# Machine-learning estimates for real and hypothetical materials

Sr2CaPbS4 [P2/m] was studied in ML-r2SCAN+rVV10 shifted to the HSE06 gap, where its static refractive index n(0) equals 2.4. the rubidium zinc calcium fluoride Rb$_3$Zn$_2$CaF$_9$ [Cm] was studied in ML-r2SCAN shifted to the HSE06 gap, where its static refractive index n(0) equals 1.47. K$_2$VSbSe$_2$S$_3$ [Ama2] was studied in ML-r2SCAN+rVV10 shifted to the HSE06 gap, where its static refractive index n(0) equals 2.4. Rb2Sr2(SO4)3 [P213] was studied in ML-r2SCAN shifted to the HSE06 gap, where its static refractive index n(0) equals 1.55. Within ML-r2SCAN+rVV10 shifted to the HSE06 gap, K6H4Se [Cmcm] is found to have a static refractive index n(0) of 1.7. Within ML-r2SCAN shifted to the HSE06 gap, Pb2OIF [Cmme] is found to have a static refractive index n(0) of 2.3. KNp(NO$_3$)$_2$ [C2/c] was studied in ML-r2SCAN+U shifted to the HSE06 gap, where its static refractive index n(0) equals 1.7. Cs$_2$Co$_2$O(PO$_4$)$_2$ [P$\bar{1}$] was studied in ML-r2SCAN+U shifted to the HSE06 gap, where its static refractive index n(0) equals 1.7. Within ML-r2SCAN+rVV10 shifted to the HSE06 gap, LiBiSnTe3 [P3m1] is found to have a static refractive index n(0) of 4.6. Within ML-r2SCAN+U shifted to the HSE06 gap, CaAg2NiF8 [P2/m] is found to have a static refractive index n(0) of 1.9. Within ML-r2SCAN shifted to the HSE06 gap+SOC, the silver sodium iodide AgNa$_4$I$_5$ [Immm] is found to have a static refractive index n(0) of 1.9. Within ML-r2SCAN+rVV10 shifted to the HSE06 gap, the rubidium hafnium iodide RbHf$_2$I$_9$ [P2/c] is found to have a static refractive index n(0) of 2.2.